Estimates, from a fitted model

ZnSiS₃ -> ML-estimated thermal conductivity: 1.53 W/m·K